Surrogate-model predictions

FeF2(101) with a PtSi(011) overlayer
functional: ML-estimated r2SCAN+rVV10
remark: this method failed a lab check: work of separation
work of separation: 1.16 J/m^2